Estimates, from a fitted model

For each compound: ML-estimated thermal conductivity [W/m·K]; ML-estimated modulus of elasticity [GPa]; ML-estimated bulk modulus B [GPa]; ML-estimated Debye temperature [K]; ML-estimated formation enthalpy [eV/atom]
Ni₀.₈Ti₀.₂CoSb, 4.95 170 145 360 -0.27
SrSnI3Cl, 0.326 23 19.5 133 -1.36
CaSn₃Sb₄, 11.8 61 46.0 205 -0.32
Na₂CrI₄O₂, 0.86 18 15.7 143 -1.23
SmZnP₂Au, 1.92 110 86 276 -0.82
LiLuO2, 6.0 160 110 409 -3.23
Nb₄SiZn₄, 11.1 250 163 422 -0.34
Cd₀.₈₆Zn₀.₁₄Te, 2.36 41 42.1 166 -0.52
MoC4O4Cl6, 2.10 16 10.1 188 -0.69
Ca₅GaAg₂P₅, 1.83 90 61 349 -1.00
K₀.₉N₀.₁MgBi, 2.00 36 25.7 193 -0.52
HfZrSiC, 26.7 270 176 463 -0.95
V₂Ni₃S₈, 2.67 65 41.1 306 -0.71
Tl8Zr3V2O15, 0.90 50 47.6 210 -2.12
Sr(HO)₂, 8.1 48 31.8 337 -2.01
Cd₀.₉₈Be₀.₀₂Te, 3.26 38 42.2 160 -0.49
AuBiSCl2 (Cmcm), 0.65 34 37.1 145 -0.58
LiNiP₈, 5.4 110 64 461 -0.28
CdSnTe₂ (I4̄2d), 0.80 41 29.8 163 -0.34
Fe2S3, 5.1 100 62 376 -0.54
DyHgPd, 17.5 90 94 192 -0.74
Li3NdB2O6, 2.26 110 91 522 -2.88
CoGeS, 9.3 220 128 520 -0.41
CaS3, 2.28 59 41.8 323 -1.25
LiY0.93Er0.07F4, 4.93 90 81 422 -4.06
Cr₀.₀₁Yb₀.₉₉VSe₄, 1.22 45 46.3 182 -1.13
YAgO2, 6.7 90 116 304 -2.53
EuSbO₄, 6.2 170 152 407 -2.57
TbFeSb, 3.69 110 81 263 -0.70
ZrB₃, 70 460 226 919 -0.79
K5AlF8, 1.63 44 35.9 341 -3.35
AlCd₃H₉, 1.71 30 21.7 240 0.10